According to ML-r2SCAN, Y6Cr10PtRh7 (space group R3) has a compression modulus of 113 GPa.

According to ML-r2SCAN+rVV10, a neutral vacant Mo site (Va_Mo) in hexagonal ReMo3S8 (space group P-6m2, hexagonal) (Mo-rich limit) has a formation enthalpy of 6.94 eV.

According to ML-r2SCAN, monoclinic Au3Ga (space group C2/m, monoclinic) has a plasma energy of 6.82 eV.

At the ML-r2SCAN level, monoclinic Zn2Si5O12 (space group P21, monoclinic) shows an electron effective mass m* of 0.58 mₑ.

According to ML-r2SCAN+rVV10, monoclinic RhPSe (space group P21/c, monoclinic) (T = 300 K) has a lattice thermal conductivity κ_pure of isotopically pure material of 35 W m-1 K-1.

According to ML-r2SCAN with HSE06's shift, amorphous Hf53La34Y13 oxynitride with 25% N (remark: a learned potential made the glass; this method failed a lab check) has an estimated optical band gap E_g from the Tauc plot of 3.64 eV.

According to ML-r2SCAN+D3, amorphous Ga21S20Se47Si12 (remark: a learned potential made the glass) has an energy of formation per atom of -0.49 eV per atom.

At the ML-HSE06 level, rhombohedral FePtF6 (01-12) (space group R-3, rhombohedral) (from the bulk band edges) shows an E_vac − E_VBM of 8.39 eV.

At the ML-r2SCAN with HSE06 band edges level, V on Sc's site in Zn2Sc2O5 (space group Pca21) (remark: further charges may be stable) shows an E(−1/0) - E_VBM of 3.70 eV.

According to ML-r2SCAN, hexagonal ScRhB4 (0001) (space group P6/mmm, hexagonal) has an E_surf of 2.03 J/m^2.

According to ML-r2SCAN+rVV10, amorphous Ni91Ge9 oxide (remark: a learned potential made the glass) has a ΔE_form of -1.43 eV per atom.

According to ML-HSE06, orthorhombic CsLi5Se3 (101) (space group Pmma, orthorhombic) (from the bulk band edges) has an E_vac − E_VBM of 4.37 eV.

At the ML-r2SCAN with HSE06 band edges level, Au2Ga/Ge(111) (remark: this method failed a lab check) shows a Schottky barrier Φ_n of 0.71 eV.

According to ML-r2SCAN+rVV10, triclinic Si3As2Se3 (space group P1, triclinic) has an effective mass of a hole (m*_h) of 0.81 mₑ.

According to an ML model of the study of adsorption in HSE06 (starting from r2SCAN's structures), the (101) surface of MgAsAl (space group Fddd) has a COOH adsorption energy (HSE06) of -1.29 eV.

According to ML-r2SCAN, tetragonal Ba3Tc2O7 (space group I4/mmm, tetragonal) has a total (electronic + ionic) dielectric constant of 19.7.

At the ML-r2SCAN+rVV10 level, Ti3InN(100) [Pm-3m]/BaHfN2(001) [P4/nmm] (remark: this method failed a lab check) shows a work of interfacial separation of 2.04 J/m^2.

At the ML-r2SCAN+rVV10 level, K(110) on ZrSi(210) (FeB structure) (remark: this method failed a lab check) shows a work of separation (WoS) of 0.83 J/m^2.

At the ML-r2SCAN level, Ta5Si3/AlGaN2(10-10) shows an interfacial energy of 2.07 J/m^2.

At the ML-r2SCAN+rVV10 level, triclinic CaBi6O4(PO4)4 (10-1) (space group P-1, triclinic) shows an E_surf of 0.76 J/m^2.

According to ML-r2SCAN and r2SCAN+rVV10, triclinic Cs2LuAu2Se3 (space group P-1, triclinic) has a total (electronic + ionic) dielectric constant of 10.1.

At the ML-r2SCAN level, orthorhombic V2Pd5Au (space group Pbam, orthorhombic) shows a compression modulus of 175 GPa.

At the ML-r2SCAN level, rhombohedral LaCu2Al9 (space group R-3m, rhombohedral) shows a plasma energy of 4.74 eV.

According to ML-HSE06, rhombohedral Ga3YTe6 (0001) (space group R-3, rhombohedral) (from the bulk band edges) has an E_vac − E_VBM of 5.70 eV.

At the ML-r2SCAN+rVV10 with HSE06 band edges level, the Ag(100)/1L-WS2 junction (remark: this method failed a lab check) shows a Schottky barrier Φ_n of 0.49 eV.

According to ML-r2SCAN with HSE06's shift, amorphous Pt84Al16 oxynitride with 95% N (remark: a learned potential made the glass; this method failed a lab check) has an estimated optical band gap E_g from the Tauc plot of 2.58 eV.

At the ML-r2SCAN+rVV10 level, Al(001) bonded to Ta2Si(101) (remark: this method failed a lab check) shows a work of separation (WoS) of 3.38 J/m^2.

At the ML-r2SCAN level, a neutral vacant Co site (Va_Co) in rhombohedral NiCo4VS8 (space group R3m, rhombohedral) (Co-rich limit) shows a formation enthalpy of 1.84 eV.

According to an ML model of a dielectric-dependent hybrid with spin–orbit coupling, the YScO3/Pb0.5Sr0.5HfO3 heterojunction, (001) orientation, at the in-plane lattice constant of SrZrO3 (remark: this method failed a lab check) has a barrier height for electrons going from YScO3 to Sr0.5Pb0.5HfO3 of -1.41 eV.

According to ML-r2SCAN, monoclinic SrWON2 (110) (space group Pc, monoclinic) (from the bulk band edges) has an E_vac − E_VBM of 5.28 eV.

According to ML-r2SCAN with hybrid band edges, a-Ta0.8B0.2O2.3 in contact with Ge (remark: a learned potential made the glass; this method failed a lab check) has a conduction band discontinuity (Ta0.8B0.2O2.3 minus Ge) of 1.65 eV.

According to ML-r2SCAN+rVV10, amorphous Ge9Sb30Se61 (remark: a learned potential made the glass) has a mass density ρ_m of 4.93 g/cm3.